Estimated by a model fitted to DFT

| Compound | Method | Remark | Work of separation [J/m²] |
|---|---|---|---|
| Zn₂V₂O₇ (021) (C2/m)/La₂Hf₂O₇ (110) (Fd3̄m) junction | ML-predicted r2SCAN+rVV10 | - | 0.5 |
| LaRh (010) (Cmcm)/ZrW₂ (110) (Fd3̄m) junction | ML-predicted r2SCAN+rVV10 | - | 2.8 |
| TiC (100) (Fm3̄m)/LaGa₂ (101̄2) (P6/mmm) junction | ML-predicted r2SCAN+rVV10 | - | 2.1 |
| TiSi₂ (001) (Cmcm)/MgSiAs₂ (110) (I4̄2d) junction | ML-predicted r2SCAN+rVV10 | this method failed a lab check: work of separation | 1.3 |
| GaO₂H (100) (Pnma)/Ga₂O₃ (100) (C2/m) junction | ML-predicted r2SCAN+rVV10 | - | 0.6 |
| Cu₃Sn (001) (Pmmn)/Ge₄As₂Te₇ (0001) (R3̄m) junction | ML-predicted r2SCAN+rVV10 | this method failed a lab check: work of separation | 0.5 |
| TaRuSb (110) (F4̄3m)/BAs (111)B (F4̄3m) junction | ML-predicted r2SCAN+rVV10 | - | 1.8 |
| Ru (101̄0) (P6₃/mmc)/NiSb (101̄0) (P6₃/mmc) junction | ML-predicted r2SCAN+rVV10 | - | 2.8 |
| SiO₂ (001) (P4₁2₁2)/HfGeO₄ (001) (I4₁/a) junction | ML-predicted r2SCAN+rVV10 | - | 2.8 |
| Co₂FeAl (111) (Fm3̄m)/HfO₂ (110) (Fm3̄m) junction | ML-predicted r2SCAN+rVV10 | this method failed a lab check: work of separation | 2.1 |
| Yb (111) (Fm3̄m)/MgO₂H₂ (0001) (P3̄m1) junction | ML-predicted r2SCAN+rVV10 | this method failed a lab check: work of separation | 0.5 |
| P-3c1 Mg4Nb2O9(0001) on Pnma GeSe(100) | ML-predicted r2SCAN+rVV10 | - | 0.6 |
| Fddd TiSi2(001) on C2/m CuAl(001) | ML-predicted r2SCAN+rVV10 | - | 2.9 |
| Y₂C (0001) (R3̄m)/LaSe (100) (Fm3̄m) junction | ML-predicted r2SCAN+rVV10 | - | 1.2 |
| Ir₃Ge₇ (100) (Im3̄m)/MgPd (100) (Pm3̄m) junction | ML-predicted r2SCAN+rVV10 | - | 2.8 |
| P-6m2 TaN(10-10) on P-3m1 Ti2O(0001) | ML-predicted r2SCAN+rVV10 | - | 4.7 |